Estimated by a model fitted to DFT

With ML-predicted HSE06, we obtain for the (Cu$_{\mathrm{Si}}$ + O$_{\mathrm{Si}}$) complex in 4H-SiC (space group No. 186) (remark: shallow levels aren't counted) a transition level ε(-1/0) measured from the VBM of 1.42 eV.
Calculations on the (S$_{\mathrm{O}}$ + S$_{\mathrm{O}}$) complex in bixbyite In$_2$O$_3$ with ML-predicted HSE06 (remark: shallow levels aren't counted) yield a transition level ε(+4/+6) measured from the VBM of 0.43 eV.
Calculations on the (Cu$_{\mathrm{Zr}}$ + La$_{\mathrm{Zr}}$) complex in monoclinic ZrO$_2$ (space group No. 14) with ML-estimated HSE06 (remark: shallow levels aren't counted) yield a transition level ε(-3/-2) measured from the VBM of 2.42 eV.
Calculations on a pair made of an aluminum atom occupying a hafnium lattice site and the vanadium interstitial in monoclinic HfO$_2$ with ML-estimated HSE06 (remark: shallow levels aren't counted) yield a transition level ε(0/+1) measured from the VBM of 3.65 eV.
With ML-predicted HSE06, we obtain for the (Sn$_{\mathrm{Si}}$ + H$_{\mathrm{i}}$) complex in beta-Si$_3$N$_4$ (space group No. 176) (remark: shallow levels aren't counted) a transition level ε(-3/-1) measured from the VBM of 5.14 eV.
With ML-predicted HSE06, we obtain for the (Hf$_{\mathrm{La}}$ + Cr$_{\mathrm{i}}$) complex in hexagonal La$_2$O$_3$ (space group No. 164) (remark: shallow levels aren't counted) a transition level ε(+1/+2) measured from the VBM of 3.54 eV.
Calculations on the (Cl$_{\mathrm{N}}$ + Se$_{\mathrm{N}}$) complex in c-BN with ML-HSE06 (remark: shallow levels aren't counted) yield a transition level ε(+1/+3) measured from the VBM of 4.01 eV.
Calculations on the (Vac$_{\mathrm{Ga}}$ + Ni$_{\mathrm{i}}$) complex in monoclinic Ga$_2$O$_3$ with estimated HSE06 (remark: shallow levels aren't counted) yield a transition level ε(+1/+2) measured from the VBM of 0.74 eV.
With ML-predicted HSE06, we obtain for the (N$_{\mathrm{O}}$ + Te$_{\mathrm{O}}$) complex in α-quartz SiO$_2$ (remark: shallow levels aren't counted) a transition level ε(+2/+3) measured from the VBM of 0.28 eV.
With ML-predicted HSE06, we obtain for the (Be$_{\mathrm{Ge}}$ + Sc$_{\mathrm{Ge}}$) complex in α-quartz GeO$_2$ (space group No. 152) (remark: shallow levels aren't counted) a transition level ε(-3/-2) measured from the VBM of 4.17 eV.
With surrogate HSE06, we obtain for Te on O's site next to interstitial O in cubic Y2O3 (space group Ia-3) (remark: shallow levels aren't counted) a transition level ε(+4/+5) measured from the VBM of 0.03 eV.
Calculations on the (B$_{\mathrm{Al}}$ + In$_{\mathrm{Al}}$) complex in sapphire (Al$_2$O$_3$) with estimated HSE06 (remark: shallow levels aren't counted) yield a transition level ε(+1/+2) measured from the VBM of 0.32 eV.